Machine-learning estimates, not calculations

Q: What does ML-estimated HSE06 hybrid DFT give for a complex of a sodium interstitial and a hydrogen interstitial (Na_{i}–H_{i}) in ferroelectric orthorhombic hafnium oxide (remark: shallow levels aren't counted)?
A: The transition level above valence band (+2/0) is 3.8 eV.